Estimates, from a fitted model

For the model, the strontium calcium gallium sulfide Sr$_{0.06}$Ca$_{0.94}$Ga$_2$S$_4$ gets an ML-estimated energy gap of 3.7 eV.